Ni2Gd2O5 (space group #11) was studied in ML-r²SCAN+U, where its bulk modulus equals 143 GPa.
Within ML-r2SCAN, Ba2Mg12Zr28Si21Au14 (space group #6) is found to have a bulk modulus of 106 GPa.
Cs3GeTe3 (space group #15) was studied in ML-r²SCAN+rVV10, where its bulk modulus equals 15 GPa.
Within ML-r2SCAN, Ga2ScY3 (space group #72) is found to have a bulk modulus of 59 GPa.
Al12AgY4 (space group #229) was studied in ML-r2SCAN, where its bulk modulus equals 84 GPa.
Ni4Th3O4 (space group I4/mmm) was studied in ML-r2SCAN, where its bulk modulus equals 154 GPa.
Ca3Cu2O4I2 (space group I4/mmm) was studied in ML-r2SCAN, where its bulk modulus equals 45 GPa.
O2CuIn6 (space group #12) was studied in ML-r2SCAN, where its bulk modulus equals 54 GPa.
Within ML-r2SCAN, AgTcZr2 (space group #225) is found to have a bulk modulus of 147 GPa.
Ni2CuHf (space group #123) was studied in ML-r2SCAN, where its bulk modulus equals 180 GPa.
ScCa8BP12O41 (space group #19) was studied in ML-r2SCAN, where its bulk modulus equals 71 GPa.
Cu2ZnNiO5 (space group P2/m) was studied in ML-r²SCAN+U, where its bulk modulus equals 134 GPa.